Output of a DFT surrogate for known or invented materials

[ML-r²SCAN+rVV10 with HSE06 band edges] Al3Sc(111) on TiO2(110) (rutile structure): Schottky barrier to the conduction band = 0.29 eV
[ML-r²SCAN+rVV10 with HSE06 band edges] Au(001) on AlF3(11−20) (rhombohedral trifluoride structure): Schottky barrier to the conduction band = 1.99 eV
[ML-r²SCAN+rVV10 with HSE06 band edges] film of Al(111) on LaScO3(100): Schottky barrier to the conduction band = 1.70 eV
[ML-r²SCAN+rVV10 with HSE06 band edges] Tl(0001) on BaF2(110) (fluorite structure): Schottky barrier to the conduction band = 3.38 eV
[ML-r²SCAN+rVV10 with HSE06 band edges] Ag(111) on LaOBr(001) (matlockite structure): Schottky barrier to the conduction band = 1.36 eV
[ML-r²SCAN+rVV10 with HSE06 band edges] Bi(0001) on Si3N4(0001) (β-silicon nitride structure): Schottky barrier to the conduction band = 3.78 eV
[ML-r²SCAN+rVV10 with HSE06 band edges] film of Sb(0001) on Y2O3(110): Schottky barrier to the conduction band = 3.21 eV
[ML-r²SCAN+rVV10 with HSE06 band edges] film of Os(0001) on LaGaO3(120): Schottky barrier to the conduction band = 2.59 eV